According to ML-HSE06 + SOC, InAs/AlAs0.625P0.375 on In0.125Al0.875Sb(001) (remark: this method failed a lab check) has a valence band step from AlAs₀.₆₂₅P₀.₃₇₅ to InAs of 0.2 eV.

According to ML-r2SCAN, a dilute Ru impurity in Na (space group Fm-3m) has an enthalpy of solution from the pure element of 1.8 eV.

According to ML-r2SCAN with HSE06's shift, a-SiGaAlOx (Si:Ga:Al = 61:29:10) (remark: a learned potential made the glass; this method failed a lab check) has a predicted Tauc bandgap Eg of 5.0 eV.

At the ML model of a dielectric-dependent hybrid + SOC level, the LaSc₀.₂₅Ga₀.₇₅O₃/CaSnO₃ heterojunction on SrTiO₃(001) (remark: this method failed a lab check) shows a conduction band step from LaGa₀.₇₅Sc₀.₂₅O₃ to CaSnO₃ of -2.1 eV.

According to ML-r2SCAN+rVV10 with HSE06 band edges, a film of Ag(110) (Fm-3m) on K₂O(110) (Fm-3m) (remark: this method failed a lab check) has a barrier height ΦBn of 1.6 eV.

According to ML-HSE06, a lanthanum-on-nitrogen antisite (LaN) in La₂(CN₂)₃ (space group R-3c) (remark: further charges may be stable) has a trap level Et − Ev (-/0) of 3.8 eV.

According to ML-r2SCAN+rVV10, amorphous Ge53Te28Se19 (remark: a learned potential made the glass) has a dens. of 5.2 g cm⁻³.

At the ML-r2SCAN+rVV10 level, the (210) surface of TlSbBr₃ (space group Pm-3m) shows a γ_surf of 0.1 J/m^2.